ML-GGA-PBEsol gives Ba2WO2N2 [Pca21] (remark: without LO-TO splitting) a highest Γ-point phonon frequency of 943 cm-1.
ML-HSE gives LaNdO3 [Pnma] (remark: without LO-TO splitting) a highest Γ-point phonon frequency of 586 cm-1.